- Cu2InGaS4 in I-42m: ML-r2SCAN+rVV10 B/G ratio 2.5
- Ti3Ir2CuGa2Al in Amm2: ML-r²SCAN spin-orbit-corrected cohesive energy E_coh 5.1 eV/atom
- CsTlZrSe3 in C2/c: ML-r2SCAN+rVV10 shifted to the HSE06 gap estimated optical absorption onset relative to Eg 0.16 eV
- PtSn(NH3)4Br6 in Cmce: ML-r2SCAN+rVV10 shifted to the HSE06 gap direct-transition absorption onset at α = 10 × 10⁴ cm⁻¹ 3.7 eV
- Sr28MgIn21Ga10 in Pmm2: ML-r²SCAN density of states at the Fermi energy 0.31 per eV per atom
- C6H6ClB in P21/c: ML-r2SCAN+rVV10 shifted to the HSE06 gap index of refraction at 589 nm 1.8
- AuBiF6 in P-1: ML-r2SCAN shifted to the HSE06 gap direct-transition absorption onset at α = 10 × 10⁴ cm⁻¹ 3.8 eV
- rhombohedral MnTiO3 (01-12) on a monoclinic CaTiSiO5 (100) substrate: ML-r2SCAN+rVV10 shortest interatomic distance across the interface 1.9 angstrom